Estimated by a model fitted to DFT

R$\bar{3}$m KDyS$_{2}$ (10$\bar{1}$4) on I$\bar{4}$2d CuBSe$_{2}$ (110) by ML-r2SCAN+rVV10 → work of separation 0.41 J/m²
F$\bar{4}$3m VFeSb (110) on I$\bar{4}$2d ZnSnAs$_{2}$ (110) by ML-r2SCAN+rVV10 → work of separation 2.43 J/m²